K(110) (Im3̄m) on top of GaAs(100) (F4̄3m) by ML-r²SCAN+rVV10 (remark: this method failed a lab check) -> work of separation 0.97 J/m²
Mo₂B(211) (I4/mcm) on top of Nb₃Te(111) (Pm3̄n) by ML-r²SCAN+rVV10 (remark: this method failed a lab check) -> work of separation 4.51 J/m²